Machine-learning estimates, not calculations

ML-hybrid DFT (HSE06) gives a substitutional Te impurity at the O site adjacent to a substitutional Sc impurity at the Hf site in HfZrO<sub>4</sub> (HZO) (#7) (ordered alloy phase) (remark: shallow levels aren't counted) a transition level above valence band (+7/+5) of 0.74 eV.

ML-estimated hybrid DFT (HSE06) predicts that an interstitial K atom adjacent to an O antisite on the Hf site in monoclinic hafnium oxide (#14) (remark: shallow levels aren't counted) has a transition level above valence band (-2/-3) of 4.21 eV.

estimated hybrid DFT (HSE06) predicts that Fe on Zr's site next to interstitial Co in monoclinic ZrO2 (P21/c) (remark: shallow levels aren't counted) has a transition level above valence band (0/-1) of 3.33 eV.

ML-estimated hybrid DFT (HSE06) gives Al on In's site next to Fe on In's site in bixbyite In2O3 (Ia-3) (remark: shallow levels aren't counted) a transition level above valence band (+1/0) of 0.64 eV.

ML-estimated hybrid DFT (HSE06) predicts that a substitutional Sr impurity at the Ga site adjacent to a substitutional Cu impurity at the Ga site in hexagonal gallium nitride (remark: shallow levels aren't counted) has a transition level above valence band (+1/0) of 0.3 eV.

estimated hybrid DFT (HSE06) predicts that a substitutional Sr impurity at the Ga site adjacent to a substitutional I impurity at the O site in β-gallium oxide (remark: shallow levels aren't counted) has a transition level above valence band (+1/0) of 1.16 eV.

estimated hybrid DFT (HSE06) predicts that an interstitial O atom adjacent to an interstitial Na atom in 4H-silicon carbide (remark: shallow levels aren't counted) has a transition level above valence band (+1/-1) of 2.14 eV.

ML-estimated hybrid DFT (HSE06) predicts that a substitutional W impurity at the B site adjacent to a substitutional C impurity at the N site in hexagonal boron nitride (remark: shallow levels aren't counted) has a transition level above valence band (0/-1) of 5.16 eV.

ML-predicted hybrid DFT (HSE06) gives an interstitial Mn atom adjacent to a substitutional Ca impurity at the Al site in corundum (alumina) (remark: shallow levels aren't counted) a transition level above valence band (0/-1) of 5.82 eV.

ML-estimated hybrid DFT (HSE06) predicts that a substitutional Y impurity at the Si site adjacent to a substitutional Al impurity at the Si site in alpha-quartz silica (#154) (remark: shallow levels aren't counted) has a transition level above valence band (0/-1) of 1.89 eV.

ML-estimated hybrid DFT (HSE06) gives a substitutional Hf impurity at the Ti site adjacent to a substitutional F impurity at the O site in rutile titanium dioxide (#136) (remark: shallow levels aren't counted) a transition level above valence band (+1/0) of 3.11 eV.